Estimates for ideal, clean interfaces

{"compound": "ScRh3 (110) (Pm-3m)/CuGaS2 (103) (I-42d) interface", "method": "estimated r²SCAN+rVV10", "remark": "this method failed a lab check: work of separation", "work of separation per unit area [J/m^2]": 2.53}
{"compound": "Zr5Te6 (10-10) (P-3m1)/NbAs (101) (I41md) interface", "method": "estimated r²SCAN+rVV10", "work of separation per unit area [J/m^2]": 1.54}